Machine-learning estimates, not calculations

formula; symmetry; case; theory; result
4H-SiC; P63mc; Hf on the C sublattice as a nearest neighbour of substitutional B on the Si site; ML-HSE06; binding energy (positive if they attract) (between neutral defects) 3.16 eV
rhombohedral LaAlO3; R-3c; complex of the K-on-Al substitution and interstitial Be at nearest-neighbour separation; ML-predicted HSE06; reaction energy gain for K_Al(+2) + Be_i(+2) → K_Al–Be_i(+4) -0.21 eV